Estimated by a model fitted to DFT

ML-predicted DFT (r2SCAN) gives $\mathrm{Ge_{i}}$ diffusion in GaN (P6$_{3}$mc) (wurtzite, charge state 0) a migration barrier of 1.12 eV.
ML-predicted hybrid DFT (HSE06) gives $\mathrm{Hf_{i}}$ diffusion in ZnTe (F$\bar{4}$3m) (zinc-blende, charge state +2) a migration barrier of 1.53 eV.
ML-predicted DFT (r2SCAN) predicts that Ti migration by the vacancy mechanism in SiC (F-43m) (3C, on C's site, paired with a vacancy of C, charge +1) has a migration barrier of 5.96 eV.
estimated hybrid DFT (HSE06) gives $\mathrm{In_{i}}$ diffusion in GeO$_{2}$ (P4$_{2}$/mnm) (rutile, charge state +3) a migration barrier of 0.59 eV.
estimated DFT (r2SCAN) gives $\mathrm{Ti_{i}}$ diffusion in SnO (P4/nmm) (tetragonal, charge state 0) a migration barrier of 1.16 eV.
ML-estimated DFT (r2SCAN) gives $\mathrm{Nb_{i}}$ diffusion in BAs (F$\bar{4}$3m) (zinc-blende, charge state +1) a migration barrier of 1.9 eV.
surrogate DFT (r2SCAN) gives $\mathrm{Cu_{i}}$ diffusion in HfO$_{2}$ (Pca2$_{1}$) (polar orthorhombic, charge state 0) a migration barrier of 1.17 eV.
surrogate hybrid DFT (HSE06) gives I migration by the interstitial mechanism in SiO2 (P3221) (α-quartz, charge +1) a migration barrier of 0.58 eV.
surrogate hybrid DFT (HSE06) gives $\mathrm{Mo_{i}}$ diffusion in C (Fd$\bar{3}$m) (diamond-cubic, charge state +2) a migration barrier of 3.42 eV.
estimated hybrid DFT (HSE06) predicts that diffusion of the $\mathrm{La_{Mg}}$-$\mathrm{Vac_{Mg}}$ complex in MgO (Fm$\bar{3}$m) (rock-salt, charge state -1) has a migration barrier of 3.05 eV.
surrogate DFT (r2SCAN) predicts that Au migration by the vacancy mechanism in TaN (P-6m2) (WC-type, on N's site, paired with a vacancy of N) has a migration barrier of 4.94 eV.
estimated hybrid DFT (HSE06) predicts that $\mathrm{S_{i}}$ diffusion in ZrSiO$_{4}$ (I4$_{1}$/amd) (zircon-type, charge state 0) has a migration barrier of 0.58 eV.
estimated DFT (r2SCAN) gives diffusion of the $\mathrm{Cu_{Ag}}$-$\mathrm{Vac_{Ag}}$ complex in Ag (Fm$\bar{3}$m) (fcc) a migration barrier of 0.61 eV.
ML-predicted DFT (r2SCAN) predicts that $\mathrm{Co_{i}}$ diffusion in Ge (Fd$\bar{3}$m) (diamond-cubic, charge state +2) has a migration barrier of 0.4 eV.
ML-DFT (r2SCAN) gives Li migration by the interstitial mechanism in ZnS (F-43m) (zinc-blende, charge +1) a migration barrier of 0.57 eV.
surrogate hybrid DFT (HSE06) gives $\mathrm{Au_{i}}$ diffusion in ZrO$_{2}$ (P4$_{2}$/nmc) (tetragonal, charge state +3) a migration barrier of 2.35 eV.
estimated DFT (r2SCAN) gives $\mathrm{Co_{i}}$ diffusion in InGaZnO$_{4}$ (P2/m) (ordered crystalline, charge state +3) a migration barrier of 1.37 eV.
surrogate DFT (r2SCAN) predicts that $\mathrm{C_{i}}$ diffusion in Al$_{2}$O$_{3}$ (C2/m) (θ-phase, charge state +4) has a migration barrier of 1.67 eV.
ML-hybrid DFT (HSE06) predicts that $\mathrm{Pd_{i}}$ diffusion in ZnSe (F$\bar{4}$3m) (zinc-blende, charge state +1) has a migration barrier of 0.28 eV.
estimated hybrid DFT (HSE06) gives Mo migration by the interstitial mechanism in InP (F-43m) (zinc-blende, charge +3) a migration barrier of 1.83 eV.
ML-estimated DFT (r2SCAN) gives $\mathrm{Cr_{i}}$ diffusion in CaF$_{2}$ (Fm$\bar{3}$m) (fluorite-type, charge state +2) a migration barrier of 1.98 eV.
ML-DFT (r2SCAN) predicts that Co migration by the interstitial mechanism in TiO2 (I41/amd) (anatase, charge +2) has a migration barrier of 0.71 eV.
ML-estimated DFT (r2SCAN) predicts that diffusion of the $\mathrm{In_{Ni}}$-$\mathrm{Vac_{Ni}}$ complex in NiSi (Pnma) (orthorhombic) has a migration barrier of 2.61 eV.
ML-estimated DFT (r2SCAN) gives diffusion of the $\mathrm{Cd_{Nb}}$-$\mathrm{Vac_{Nb}}$ complex in Nb (Im$\bar{3}$m) (bcc) a migration barrier of 1.1 eV.
ML-predicted DFT (r2SCAN) gives Ga migration by the vacancy mechanism in TaC (Fm-3m) (rock-salt, on Ta's site, paired with a vacancy of Ta) a migration barrier of 4.76 eV.
surrogate DFT (r2SCAN) gives diffusion of the $\mathrm{Re_{Y}}$-$\mathrm{Vac_{Y}}$ complex in YOF (R$\bar{3}$m) (rhombohedral, charge state +1) a migration barrier of 3.59 eV.
ML-predicted hybrid DFT (HSE06) predicts that $\mathrm{Cr_{i}}$ diffusion in Si (Fd$\bar{3}$m) (diamond-cubic, charge state +3) has a migration barrier of 1.29 eV.